Estimates for ideal, clean interfaces

R3m NiS(112̄0)/R3̄m NaScO₂(0001) stack | estimated r2SCAN+rVV10 (remark: this method failed a lab check: work of separation) | work of separation W_sep: 0.78 J m-2
P63/mmc Lu(0001) on I41/a HfGeO4(112) | estimated r2SCAN+rVV10 (remark: this method failed a lab check: work of separation) | work of separation W_sep: 3.65 J m-2
P3₁21 BiPO₄(101̄0)/P2₁3 OsSi(100) stack | estimated r2SCAN+rVV10 | work of separation W_sep: 1.85 J m-2
film of Mg(0001) on TiO2-terminated SrTiO₃(001) | estimated r2SCAN+rVV10 (remark: this method failed a lab check: a work of adhesion's change between two substrates) | work of separation W_sep: 1.3 J m-2
Fd3̄m YIr₂(100)/P6₃/mmc Mg(0001) stack | estimated r2SCAN+rVV10 | work of separation W_sep: 2.81 J m-2
Pm3̄m VRh₃(100)/P6₃/mmc Os(0001) stack | estimated r2SCAN+rVV10 | work of separation W_sep: 5.82 J m-2
I4/mmm Ca₄P₂O(001)/P4₂/ncm AuI(001) stack | estimated r2SCAN+rVV10 | work of separation W_sep: 0.4 J m-2
Fm-3m Pt(110) on Pnma Cr3C2(100) | estimated r2SCAN+rVV10 | work of separation W_sep: 5.29 J m-2
Pm3̄n V₃Sb(111)/P6/mmm YGa₂(0001) stack | estimated r2SCAN+rVV10 | work of separation W_sep: 3.75 J m-2
Im3̄m Cs(111)/I4/mmm Pa(110) stack | estimated r2SCAN+rVV10 | work of separation W_sep: 0.63 J m-2
K(110) on InTaO4(010) (wolframite structure) | estimated r2SCAN+rVV10 (remark: this method failed a lab check: a work of adhesion's change between two substrates) | work of separation W_sep: 1.25 J m-2
Fm3̄m DyH₂(110)/P2₁/c NdS₂(100) stack | estimated r2SCAN+rVV10 (remark: this method failed a lab check: work of separation) | work of separation W_sep: 1.15 J m-2
P42/mnm SnO2(110) on Cmc21 Mg2PN3(100) | estimated r2SCAN+rVV10 | work of separation W_sep: 1.1 J m-2
film of Ir(001) on NbO(110) | estimated r2SCAN+rVV10 (remark: this method has passed no lab check, and failed one on pairs that react) | work of separation W_sep: 4.2 J m-2
Fm-3m PrH2(111) on C2/c BiVO4(110) | estimated r2SCAN+rVV10 (remark: this method failed a lab check: work of separation) | work of separation W_sep: 1.72 J m-2
Fm3̄m Co₂MnSi(111)/R3̄m YOF(0001) stack | estimated r2SCAN+rVV10 (remark: this method failed a lab check: work of separation) | work of separation W_sep: 1.02 J m-2